compound & symmetry & theory & result \\
\hline
Y5Mg6Tl6In6Co4 & P-62m & ML-r2SCAN, quasi-harmonic to first order & average linear CTE at 300 K (r2SCAN) 16.3 ×10⁻⁶ K⁻¹ \\
gold antimonide AuSb & P6_3/mmc, No. 194 & ML-r2SCAN, quasi-harmonic to first order & average linear CTE at 300 K (r2SCAN) 16.6 ×10⁻⁶ K⁻¹ \\
V-Al compound VAl2 & P6/mmm, No. 191 & ML-r2SCAN, quasi-harmonic to first order & average linear CTE at 300 K (r2SCAN) 10.6 ×10⁻⁶ K⁻¹ \\
NbOICl2 & P4/nbm, No. 125 & ML-r2SCAN & mean linear CTE at 300 K 24.3 ×10⁻⁶ K⁻¹ \\
manganese cobalt oxide MnCo4O10 & P-1, No. 2 & ML-r2SCAN, quasi-harmonic to first order & average linear CTE at 300 K (r2SCAN) 6.8 ×10⁻⁶ K⁻¹ \\
manganese iron copper germanide MnFeCuGe2 & P-3c1, No. 165 & ML-r2SCAN, quasi-harmonic to first order & average linear CTE at 300 K (r2SCAN) 16.8 ×10⁻⁶ K⁻¹ \\
La-Zr-Cu compound La3Zr3Cu8 & Amm2, No. 38 & ML-r2SCAN, quasi-harmonic to first order & average linear CTE at 300 K (r2SCAN) 12.1 ×10⁻⁶ K⁻¹ \\
Ca2SmSi8BiO22 & P312, No. 149 & ML-r2SCAN & mean linear CTE at 300 K 2.7 ×10⁻⁶ K⁻¹ \\
Mg2Ge3O8 & C2/m, No. 12 & ML-r2SCAN, quasi-harmonic to first order & average linear CTE at 300 K (r2SCAN) 6.6 ×10⁻⁶ K⁻¹ \\
Eu2TiN3 & I4/mmm & ML-r2SCAN, quasi-harmonic to first order & average linear CTE at 300 K (r2SCAN) 8.9 ×10⁻⁶ K⁻¹ \\
ZnSiAs2 & I-42d, No. 122 & ML-r2SCAN+rVV10, quasi-harmonic to first order & average linear CTE at 300 K (r2SCAN) 6.2 ×10⁻⁶ K⁻¹ \\
Mg-V-Ag-Hg compound MgV3AgHg2 & Cmmm, No. 65 & ML-r2SCAN & mean linear CTE at 300 K 17.5 ×10⁻⁶ K⁻¹ \\
C6H14N4O6Zn & P-1, No. 2 & ML-r2SCAN & mean linear CTE at 300 K 19.5 ×10⁻⁶ K⁻¹ \\
Cd3SiGe2P6 & P21/m & ML-r2SCAN+rVV10 & mean linear CTE at 300 K 5.9 ×10⁻⁶ K⁻¹ \\
Ca3Se4 & I-43d & ML-r2SCAN, quasi-harmonic to first order & average linear CTE at 300 K (r2SCAN) 21.6 ×10⁻⁶ K⁻¹ \\
Ga8SbP7 & F-43m, No. 216 & ML-r2SCAN & mean linear CTE at 300 K 5.9 ×10⁻⁶ K⁻¹ \\